Co4TlLa2SbP2 (space group No. 129) by ML-r2SCAN => N(EF) with SOC 0.51 per eV per atom